Properties predicted by machine learning

With ML-r2SCAN+rVV10, we obtain for a dilute Ta solute in P (R-3m) an enthalpy of solution from the pure element of 0.61 eV.